Formula & Symmetry & Method & Result \\
\hline
LaGeVO6 & P312 & ML-r2SCAN meta-GGA & ε$_{inf}$ 5.09 \\
hexagonal Y$_2$VCuO$_4$ & P$\bar{6}$m2 & ML-HSE06 hybrid DFT & ε$_{inf}$ 4.93 \\
orthorhombic Rb$_3$AgPb$_4$ & Pmmn & ML-r2SCAN and r2SCAN+rVV10 & ε$_{inf}$ 11.3 \\
orthorhombic K$_3$Ta$_{10}$Nb$_5$O$_{39}$ & Pbcm & ML-r2SCAN meta-GGA & ion-clamped dielectric constant (r²SCAN) 4.42 \\
hexagonal Cd$_2$Ga$_4$GePtN$_8$ & P6$_3$/mmc & ML-r2SCAN meta-GGA & ε$_{inf}$ 7.28 \\
DyV8O12 & C2/c & ML-r2SCAN+U and HSE06 & ε$_{inf}$ 7.22 \\
orthorhombic Mg$_3$As$_2$O$_8$ & Cmce & ML-r2SCAN0 & ε$_{inf}$ 2.76 \\
tetragonal NaMg$_2$AlS$_4$ & I$\bar{4}$2m & ML-r2SCAN meta-GGA & ion-clamped dielectric constant (r²SCAN) 3.74 \\
monoclinic K$_3$Na$_3$Ca$_2$Pu$_4$O$_{18}$ & Cm & ML-r2SCAN+U+rVV10 and HSE06 & ε$_{inf}$ 3.86 \\
MgNiO2 & P-4m2 & ML-r2SCAN and r2SCAN+rVV10 & ε$_{inf}$ 4.24 \\
triclinic LaY$_2$Sc$_3$Tl$_6$Se$_9$S$_3$ & P$\bar{1}$ & ML-r2SCAN meta-GGA & ion-clamped dielectric constant (r²SCAN) 8.0 \\
cubic ordered PbSe$_{0.25}$Te$_{0.75}$ & Pm$\bar{3}$m & ML-r2SCAN meta-GGA & ε$_{inf}$ 23.7 \\
tetragonal CsInSe$_2$ & I4/mcm & ML-r2SCAN meta-GGA & ion-clamped dielectric constant (r²SCAN) 4.88 \\
monoclinic CsCuPS$_3$ & P2$_1$/c & ML-r2SCAN and r2SCAN+rVV10 & ε$_{inf}$ 4.46 \\
tetragonal BaZnSb$_2$O$_5$ & I$\bar{4}$c2 & ML-r2SCAN meta-GGA & ion-clamped dielectric constant (r²SCAN) 4.27 \\
monoclinic AgZnAsS$_3$ & Cc & ML-HSE06 hybrid DFT & ε$_{inf}$ 6.64 \\